Surrogate-model predictions for real and hypothetical materials

When carbon incorporated on the arsenic sublattice (CAs) in PtSi₃As₂ [P1] is calculated with ML-HSE06 hybrid DFT (remark: further charges may be stable), the donor ionization energy (+/0) is 0.88 eV.

When oxygen incorporated on the selenium sublattice (OSe) in BiRuSe [P2₁/c] is calculated with ML-HSE06 hybrid DFT (remark: further charges may be stable), the donor ionization energy (+/0) is 0.57 eV.

We ran ML-r2SCAN with HSE06 band edges on copper incorporated on the lithium sublattice (CuLi) in Li₃DySb₂ [P3̄m1] (remark: further charges may be stable; 4f levels left out) and found that its donor ionization energy (+/0) is 0.24 eV.

We ran ML-HSE06 hybrid DFT on carbon incorporated on the oxygen sublattice (CO) in rhodium sesquioxide(II) (remark: further charges may be stable) and found that its donor ionization energy (+/0) is 1.74 eV.

We ran ML-HSE06 hybrid DFT on a native sulfur interstitial (Sᵢ) in PbCd₂S₃ [Fdd2] (remark: further charges may be stable) and found that its donor ionization energy (+/0) is 1.61 eV.

We ran ML-r2SCAN with HSE06 band edges on Zr on La's site in La2Th2O7 [Fd-3m] (remark: further charges may be stable) and found that its donor ionization energy (+/0) is 0.89 eV.

When sulfur incorporated on the phosphorus sublattice (SP) in Ga₄AsP₃ [P4̄3m] is calculated with ML-HSE06 hybrid DFT (remark: further charges may be stable), the donor ionization energy (+/0) is 0.03 eV.

When silicon on the zinc site (SiZn) in ZnSiP₂ (zinc silicon diphosphide) [I4̄2d] is calculated with ML-DD-RSH-CAM (remark: further charges may be stable), the donor ionization energy (+/0) is 0.26 eV.

We ran ML-HSE06 hybrid DFT on vanadium incorporated on the copper sublattice in Cu₂CdGeSe₄ (copper cadmium germanium selenide) [I4̄2m] (remark: further charges may be stable) and found that its donor ionization energy (+/0) is 0.00 eV.

We ran ML-DD-RSH-CAM on interstitial S in Hg3Te2S [Cc] (remark: further charges may be stable) and found that its donor ionization energy (+/0) is 0.12 eV.

We ran ML-HSE06 hybrid DFT on niobium incorporated on the vanadium sublattice (Nb_V) in LuVO₄ (lutetium vanadate) [I4₁/a] (remark: further charges may be stable) and found that its donor ionization energy (+/0) is 3.48 eV.

We ran ML-r2SCAN+rVV10 with HSE06 band edges on rhenium incorporated on the tungsten sublattice (ReW) in WSeO [P6̄m2] (remark: further charges may be stable) and found that its donor ionization energy (+/0) is 0.15 eV.

When oxygen on the chlorine site (OCl) in WOCl₄ (tungsten(VI) oxytetrachloride) [I4] is calculated with ML-HSE06 hybrid DFT (remark: further charges may be stable), the donor ionization energy (+/0) is 1.81 eV.

When lithium incorporated on the zinc sublattice (LiZn) in SrZnO₂ (strontium zincate) [Pna2₁] is calculated with ML-DD-RSH-CAM (remark: further charges may be stable), the donor ionization energy (+/0) is 3.60 eV.

We ran ML-HSE06 hybrid DFT on a native nitrogen interstitial (Nᵢ) in Cd₂VN₃ [Cmce] (remark: further charges may be stable) and found that its donor ionization energy (+/0) is 1.01 eV.

When Ta vacancy in Ta2Mn3Se8 [Pbam] is calculated with ML-r2SCAN with HSE06 band edges (remark: further charges may be stable), the donor ionization energy (+/0) is 0.76 eV.